Surrogate-model predictions

Compound; Functional; Remark; Work of separation [J/m²]
orthorhombic Ba2PdF6(100)/B1 MgO(100) interface; ML-r2SCAN+rVV10; -; 0.81
Im-3m W(111) on P63/mmc TlInS2(0001); ML-r2SCAN+rVV10; this method failed a lab check: work of separation; 0.9
P4/nmm BiOI(001) on I4/mcm RbN3(112); ML-r2SCAN+rVV10; -; 0.23
orthorhombic Ag3Sn(001)/orthorhombic CsCuO(110) interface; ML-r2SCAN+rVV10; this method failed a lab check: work of separation; 0.48
tetragonal TiAl3(112)/cubic ScB12(110) interface; ML-r2SCAN+rVV10; -; 3.78
rhombohedral Sb2Te3(0001)/hexagonal CdS(0001)B interface; ML-r2SCAN+rVV10; -; 0.39
La(001) on rock salt-structured MgO(110); ML-r2SCAN+rVV10; this method failed a lab check: a work of adhesion's change between two substrates; 1.86
orthorhombic VB(010)/hexagonal Cr2AlC(10-10) interface; ML-r2SCAN+rVV10; -; 3.94